Output of a DFT surrogate for materials that may not exist.

ML-DFT (r2SCAN) run on MoO3 (space group P21212) finished: ε(0) = 25
ML-DFT (r2SCAN) run on Sr2SnSF6 (space group Cc) finished: ε(0) = 9
ML-DFT (r2SCAN) run on SrZr3CS5 (space group Cmc2_1) finished: ε(0) = 24
ML-DFT (r2SCAN) run on Ga2TeO3F2 (space group Pm) finished: ε(0) = 12
ML-r²SCAN+U and HSE06 run on Hg2CrScO7 (space group Cm) finished: ε(0) = 13
ML-DFT (r2SCAN) run on Cs2K2InGe3F12 (space group P1) finished: ε(0) = 10
ML-r²SCAN and PBEsol+U run on Cd3NiCr8S16 (space group Cmc2_1) finished: ε(0) = 14
ML-DFT (r2SCAN) run on CaAlPO (space group P6_3mc) finished: ε(0) = 11
ML-r²SCAN+rVV10 run on AcSbTe3 (space group Pnma) finished: ε(0) = 39
ML-r²SCAN and r²SCAN+rVV10 run on Mg3In8Cu6Au2S19 (space group Cm) finished: ε(0) = 13
ML-r²SCAN0 run on Ba2Ti3O8 (space group P2_1/c) finished: ε(0) = 24
ML-DFT (r2SCAN) run on RbNaLaTaO5 (space group P4/nmm) finished: ε(0) = 13
ML-r²SCANh run on BaVO2N (space group Pmc2_1) finished: ε(0) = 19
ML-DFT (r2SCAN) run on Gd(CN2)F (space group P2_1/m) finished: ε(0) = 12
ML-r²SCAN+rVV10 run on ordered MgTe0.75Se0.25 (space group P-43m) finished: ε(0) = 7
ML-r²SCAN and r²SCAN+rVV10 run on Mg2Si2As3P (space group C2) finished: ε(0) = 11
ML-HSEsol run on Ba2PCl (space group R-3m) finished: ε(0) = 15
ML-DFT (r2SCAN) run on Ba6La2Al4O15 (space group Cc) finished: ε(0) = 23
ML-r²SCAN+U, with HSE06's ε∞ run on rubidium tetrafluoroferrate(III) (space group P2_1/m) finished: ε(0) = 7
ML-DFT (r2SCAN) run on BaZn3O4 (space group I-42m) finished: ε(0) = 14
ML-DFT (r2SCAN) run on YAs15O24 (space group Pm) finished: ε(0) = 11
ML-DFT (r2SCAN) run on BaB4N5H (space group P21/c) finished: ε(0) = 8
ML-r²SCAN+U and HSE06 run on NiFeO(PO4) (space group Pnma) finished: ε(0) = 10
ML-DFT (r2SCAN) run on C13H20O4 (space group C2) finished: ε(0) = 3.6
ML-r²SCANh run on MnGeTe2 (space group R-3m) finished: ε(0) = 87
ML-DFT (r2SCAN) run on MgPbF6 (space group R-3) finished: ε(0) = 5.6
ML-DFT (r2SCAN) run on Na2Zr(IO3)6 (space group R-3) finished: ε(0) = 15
ML-r²SCAN+U and HSE06 run on Mg4V2Co2H2O13 (space group P2_1) finished: ε(0) = 9
ML-r²SCAN and HSE06 run on Lu2Cu(SO4)2(PoO3)2 (space group P-1) finished: ε(0) = 12
ML-r²SCANh run on MgGa2SnN4 (space group Pc) finished: ε(0) = 9
ML-DFT (r2SCAN) run on Ag2Cr3Hf4Ge3O24 (space group C2) finished: ε(0) = 13
ML-DFT (r2SCAN) run on Li3GdSc3InSb6 (space group P-43m) finished: ε(0) = 26